Rough figures, taken from calculations and perturbed at random.

Based on approximate HSE06, the segregation energy (from the interior of Si0.5Ge0.5) for Sn incorporated on Ge or Si sites at the boundary between the Si$_{0.5}$Ge$_{0.5}$ layer and the underlying Si(001) (1.69×10¹⁴ per cm²) (remark: the alloy is an ordered stand-in) is estimated at about -0.01 eV.
Using approximate HSE06, we find that the binding energy (positive if they attract) (between neutral defects) for the C$_\text{Al}$-Mg$_\text{Al}$ complex in alpha-Al$_{2}$O$_{3}$ is 4.7 eV.
[approximate HSE06] The migration barrier (along [0 0 1]) for diffusion of interstitial F in ordered ferroelectric HfZrO$_{4}$ (q = -1) is about 0.54 eV.
Applied to the O-doped Mo Σ13(510) GB (interstitial site 1), approximate r2SCAN gives the segregation energy per defect as -2.40 eV.
According to approximate HSE06, the binding energy (positive if they attract) (P_Si(-3) + P_Si(-3) → P_Si–P_Si(-6)) for P on Si's site next to P on Si's site in beta-Si3N4 (P63/m) (remark: P_Si–P_Si(-6) may not be converged; some electrons of P_Si–P_Si(-6) may be the host's own; some electrons of P_Si(-3) may be the host's own) equals about -1.7 eV.
Next is the Ta$_{2}$Se–monolayer h-BN interface, where approximate r²SCAN+rVV10 puts the unrelaxed work of separation at about 0.27 J/m².
Approximate HSE06 partition energy (inside AlAs less inside GaAs) for AlAs on (001) GaAs with Sb substitution for As at the interface (1.56×10¹⁴ per cm²): 0.20 eV.
Here the unrelaxed work of separation for monolayer HfSe2 on ZrTe2 is given by approximate r²SCAN+rVV10 as 0.21 J/m².
For P for Si in plane 4 (site 7, with 4 Si as neighbours) at a contact of amorphous Ti0.50Si0.50 on Si, wide sample 5, the segregation energy from the bulk at the approximate HSE06 + spin-orbit coupling level of theory is -0.52 eV.
If approximate r²SCAN+rVV10 is used for an AgMg(110) coating on YOF(0001) (remark: this method failed a lab check: a work of adhesion's change between two substrates), the resulting work of separation is about 0.56 J/m².
This section concerns diffusion of interstitial Li in bulk 2H-WSe$_{2}$ (q = +1), whose migration barrier (within the (0 0 1) plane) in approximate r2SCAN is 0.49 eV.
With the approximate HSE06 + spin-orbit coupling functional, the electron barrier from the first layer into the second for the AlGaP (37.5% Al)/AlGaP (93.75% Al) heterojunction, coherently strained to (110)-oriented AlP works out to about -0.3 eV.
